Surrogate-model predictions

Task: estimate the estimated HSE06 result for the Sn_Al-Sn_Al complex in α-Al2O3 in R-3c (remark: shallow levels aren't counted).
Answer: charge-state transition level (0/2-) referenced to the VBM 6.24 eV

Q: What does ML-estimated HSE06 give for the Ge_Ga-Li_Zn complex in InGaZnO4 in P2/m (long-range-ordered alloy) (remark: shallow levels aren't counted)?
A: The charge-state transition level (+/0) referenced to the VBM is 0.22 eV.

Q: What does ML-estimated HSE06 give for the B_Hf-C_O complex in m-HfO2 (remark: shallow levels aren't counted)?
A: The charge-state transition level (+/3-) referenced to the VBM is 3.73 eV.

Q: What does estimated HSE06 give for C on Cu's site next to a vacancy of Cu in Cu2O in Pn-3m (remark: shallow levels aren't counted)?
A: The charge-state transition level (0/-) referenced to the VBM is 1.77 eV.

Q: What does ML-predicted HSE06 give for the Be_Ga-Mo_Ga complex in β-Ga2O3 in C2/m?
A: The binding energy ((Be_Ga-Mo_Ga)^• formed from Be_Ga′ + Mo_Ga^••, positive = bound) is 0.97 eV.

Task: estimate the ML-predicted HSE06 result for the C_As-H_i complex in GaAs.
Answer: binding energy ((C_As-H_i)^× formed from C_As′ + H_i^•, positive = bound) 1.36 eV

Task: estimate the ML-predicted HSE06 result for the In_Mg-C_i complex in MgO.
Answer: binding energy (neutral defects, positive = bound) 2.18 eV

Q: What does ML-predicted HSE06 give for the Fe_Si-V_O complex in α-quartz SiO2 in P3221 (remark: shallow levels aren't counted)?
A: The charge-state transition level (2+/+) referenced to the VBM is 0.07 eV.